At the ML-r2SCAN+rVV10 level, YZr4N6 (space group Cmcm) shows a free-carrier plasma frequency of 2.69 eV. At the ML-r²SCAN level, Hf2Ir2Pd (space group P4/mbm) shows a free-carrier plasma frequency of 3.99 eV.